Machine-learning estimates, not calculations

| crystal | functional | remark | work of separation [J m⁻²] |
|---|---|---|---|
| NbAs2(001) on a rhombohedral Al2O3(01-12) substrate | estimated r2SCAN+rVV10 | this method failed a lab check: work of separation | 1.82 |
| Pm-3m HoTl(110) on F-43m CdSe(110) | estimated r2SCAN+rVV10 | this method failed a lab check: work of separation | 1.36 |
| NbO(110) (niobium monoxide structure) covered by Re(0001) | estimated r2SCAN+rVV10 | this method has passed no lab check, and failed one on pairs that react | 3.58 |
| FePt(100) on a SrTiO3(100) substrate | estimated r2SCAN+rVV10 | this method failed a lab check: work of separation | 2.34 |
| Ho(10-10) on a FeP2(101) substrate | estimated r2SCAN+rVV10 | this method failed a lab check: work of separation | 3.65 |
| Mg(10-11) on a Tl(10-10) substrate | estimated r2SCAN+rVV10 | - | 1.1 |
| Pd2B(010) on a CuScS2(11-20) substrate | estimated r2SCAN+rVV10 | this method failed a lab check: work of separation | 1.4 |
| I4/mmm TiGa3(001) on Fm-3m NaBr(100) | estimated r2SCAN+rVV10 | this method failed a lab check: work of separation | 0.42 |
| CoSn2(110) on a SrTiO3(100) substrate | estimated r2SCAN+rVV10 | this method failed a lab check: work of separation | 0.8 |
| NbIr(101) on an Ir(111) substrate | estimated r2SCAN+rVV10 | - | 5.25 |
| Y5Ge3(0001) on a CaMg2As2(0001) substrate | estimated r2SCAN+rVV10 | this method failed a lab check: work of separation | 1.55 |
| Ta2C(01−11) (anti-CdI2 structure) covered by Zr(0001) | estimated r2SCAN+rVV10 | this method has passed no lab check, and failed one on pairs that react | 4.16 |
| P4/mmm CuAu(001) on I41/amd HfSiO4(110) | estimated r2SCAN+rVV10 | this method failed a lab check: work of separation | 1.18 |
| B(10-11) on a BeO(11-20) substrate | estimated r2SCAN+rVV10 | - | 1.31 |
| HoTl(100) on a MgO(100) substrate | estimated r2SCAN+rVV10 | this method failed a lab check: work of separation | 0.92 |
| RuO2(110) on a TmTl(111) substrate | estimated r2SCAN+rVV10 | - | 4.22 |
| Im-3m W(110) on Pnma LaLuO3(100) | estimated r2SCAN+rVV10 | this method failed a lab check: work of separation | 1.96 |
| I4/mcm CuAl2(110) on P4/nmm PrOBr(001) | estimated r2SCAN+rVV10 | this method failed a lab check: work of separation | 0.29 |
| P6/mmm TiB2(10-12) on P4/nmm BiOCl(001) | estimated r2SCAN+rVV10 | this method failed a lab check: work of separation | 1.59 |
| PtGe2(110) on a NbFeSb(110) substrate | estimated r2SCAN+rVV10 | this method failed a lab check: work of separation | 2.49 |
| P63/mmc ScTe(10-10) on C2/m Ni3Sn4(20-1) | estimated r2SCAN+rVV10 | - | 1.16 |
| SiC(11−20) (4H structure) covered by La(001) | estimated r2SCAN+rVV10 | this method failed its lab check | 2.86 |
| CuBr(100) on a ThOTe(001) substrate | estimated r2SCAN+rVV10 | - | 0.54 |
| AuSn4(010) on a δ-NbN(100) substrate | estimated r2SCAN+rVV10 | - | 1.08 |